Rough figures, taken from calculations and perturbed at random

monoclinic HfO2, Ca_Hf-Y_Hf pair
functional: approximate HSE06
binding energy for E_F pinned at mid-gap: -0.47 eV